Values estimated by a neural network for materials that may not exist (not first-principles results).

ML-r2SCAN+rVV10 run on As₃Cs₃Hf₃NiSe₁₂ in R-3m, #166 finished: effective mass of electrons = 0.84 m_0
ML-r2SCAN+rVV10 run on PbCdNBr in P21 finished: effective mass of electrons = 0.61 m_0
ML-r2SCAN+rVV10 run on Cl₆In₂NaRb in R3, #146 finished: effective mass of electrons = 0.89 m_0
ML-DFT-r2SCAN run on Hf₃O₈Sr₂ in C2/m, #12 finished: effective mass of electrons = 0.95 m_0
ML-DFT-r2SCAN run on B₄BaHgO₁₀Te in Cm, #8 finished: effective mass of electrons = 2.01 m_0
ML-DFT-r2SCAN run on BaPd(PO4)2 in C2/c finished: effective mass of electrons = 2.76 m_0
ML-DFT-r2SCAN run on C₆H₁₂CuN₂O₄ in P2₁/c, #14 finished: effective mass of electrons = 30 m_0
ML-HSE06 with spin-orbit coupling where it matters, over all directions run on BiF₇Ge in P2₁, #4 finished: effective mass of electrons = 0.89 m_0